Crystal & Symmetry & Method & Interband ε2 (3 eV) \\
\hline
Ag8CuGa3HgMg3 & P1 & ML-r²SCAN & 8 \\
Bi2GaPt5 & Pbam & ML-r²SCAN & 16 \\
LaNb4O6 & P4/mmm & ML-r²SCAN & 8 \\
CaMgNiIn & F-43m & ML-r²SCAN & 8 \\
Bi6Ge2Se3Te & C2/m & ML-r2SCAN+rVV10 & 17 \\
In4PdPt15 & P4/mmm & ML-r²SCAN & 12 \\
Al9LaMg2 & I4_1/amd & ML-r²SCAN & 13 \\
Al32Cu8La21Sc3 & C2/c & ML-r²SCAN & 13 \\